ML estimates for known or invented materials (not calculations)

Crystal & Symmetry & System & Theory & Remark & Result \\
\hline
R-3m PdCoO2(01-12) on P63/mmc MoSe2(0001) & - & - & ML-r2SCAN+rVV10 with HSE06 band edges & this method failed a lab check & n-type barrier height 0.64 eV \\
ZnS0.625Te0.375/In0.125Al0.875P on ZnSe(110) & - & - & ML-HSE06 + SOC & this method failed a lab check & VBO (ZnS0.625Te0.375 − In0.125Al0.875P) 0.26 eV \\
B2BeS6Si(100) & No. 5 & - & ML-r2SCAN+rVV10 & - & ionization potential (IP) 6.18 eV \\
Pm-3n Mo3Ga(110) on Pm-3m ZrRh3(111) & - & - & ML-r2SCAN+rVV10 & this method failed a lab check & work of separation W_sep 5.08 J m⁻² \\
B2HoN4Nd & No. 155 & - & ML-evGW0 & 4f levels left out & predicted band gap 3.90 eV \\
InP/In0.875Al0.0625Ga0.0625P heterojunction, (110) orientation, at the in-plane lattice constant of InP & - & - & ML-HSE06 + SOC & this method failed a lab check & CBO (In0.875Al0.0625Ga0.0625P − InP) 0.04 eV \\
Nd6P2Rh(001) & No. 62 & - & ML-r2SCAN+rVV10 & - & γ_surf 1.08 J m⁻² \\
AgCrIO6 & No. 163 & - & ML-DFT-r2SCAN & - & predicted band gap 0.05 eV \\
CEr3In(211) & No. 221 & - & ML-DFT-r2SCAN & - & vacuum work function 2.83 eV \\
Mg2O4P & No. 141 & - & ML-PBEsol+U & - & high-frequency dielectric constant ε∞ 2.89 \\
fcc Pb(111) on a trigonal GaPO4(0001) substrate & - & - & ML-r2SCAN+rVV10 & this method failed a lab check & work of separation W_sep 1.18 J m⁻² \\
InO9V3 & No. 188 & vacancy on the vanadium sublattice (v_{V}), growth conditions giving the lowest defect formation energy & ML-r2SCAN with HSE06 band edges & further charges may be stable & defect formation enthalpy with the Fermi energy at midgap 5.62 eV \\
S3Sc4 & No. 65 & - & ML-DFT-r2SCAN & - & predicted band gap 0.00 eV \\
FeHfSc & No. 139 & - & ML-DFT-r2SCAN & - & intrinsic resistivity at 300 K 54 micro-ohm cm \\
GaAl3Sb4 & P-43m & Al migration by the vacancy mechanism, charge: 3, path: the easiest & ML-HSE06 on a learned potential's paths & - & activation energy for migration 1.75 eV \\
PaRb2Te4Tl & No. 10 & - & ML-r2SCAN+rVV10 & - & shear modulus G 12.6 GPa \\